Estimates for ideal, clean interfaces

crystal, functional, remark, work of separation [J/m²]
Fe (110)/Ta-terminated Ta2N (10−11), surrogate r2SCAN+rVV10, "this method has passed no lab check, and failed one on pairs that react", 4.91
Cmcm ZrGe2(010) on R-3m KTbS2(10-11), surrogate r2SCAN+rVV10, this method failed a lab check: work of separation, 0.98
TaAs2 (10-1) deposited on Ru (10-10), surrogate r2SCAN+rVV10, -, 3.38
hexagonal BN (0001) deposited on SnTe (111), surrogate r2SCAN+rVV10, -, 0.23
CuAl2 (110) deposited on monoclinic HfO2 (10-1), surrogate r2SCAN+rVV10, this method failed a lab check: work of separation, 1.3
WTe2 (001) deposited on MgB2 (10-10), surrogate r2SCAN+rVV10, -, 1.2
NiGe (001) deposited on BaO2H2 (001), surrogate r2SCAN+rVV10, this method failed a lab check: work of separation, 0.54
A15 W (100) deposited on HfSi (110), surrogate r2SCAN+rVV10, -, 4.87
P4/nmm ThOS(001) on F-43m InP(110), surrogate r2SCAN+rVV10, -, 0.78
Pm-3m RuAl(100) on I4/mcm Ta2B(101), surrogate r2SCAN+rVV10, -, 6.74
Im-3m Na(100) on P21/c As2S3(010), surrogate r2SCAN+rVV10, this method failed a lab check: work of separation, 1.28
R-3m Sb(01-15) on P-6m2 WC(11-20), surrogate r2SCAN+rVV10, -, 2.16
IrO2 (100) deposited on Ba3W2O9 (01-12), surrogate r2SCAN+rVV10, this method failed a lab check: work of separation, 0.94
V2C (110) deposited on MgPd (110), surrogate r2SCAN+rVV10, -, 3.05
PrB6 (111) deposited on β-Co (111), surrogate r2SCAN+rVV10, -, 2.97
Cmcm HfSi2(010) on Fm-3m Fe3Al(100), surrogate r2SCAN+rVV10, -, 4.6
Im-3m V(110) on P6/mmm ZrB2(0001), surrogate r2SCAN+rVV10, -, 6.69
Mo3Si (100) deposited on Co2Si (001), surrogate r2SCAN+rVV10, -, 4.32
YPd3 (111) deposited on Na2O (111), surrogate r2SCAN+rVV10, this method failed a lab check: work of separation, 0.93
P2/c GdTaO4(001) on F-43m GaP(110), surrogate r2SCAN+rVV10, -, 0.69
CoGa3 (100) deposited on NiSi (111), surrogate r2SCAN+rVV10, -, 2.79
monoclinic MoTe2 (001) deposited on Mo (100), surrogate r2SCAN+rVV10, -, 2.17
hexagonal La (0001) deposited on Hf (10-11), surrogate r2SCAN+rVV10, -, 2.5
Bi(0001) on Mg-ended MgB2(0001) (aluminium diboride structure), surrogate r2SCAN+rVV10, "this method has passed no lab check, and failed one on pairs that react", 0.98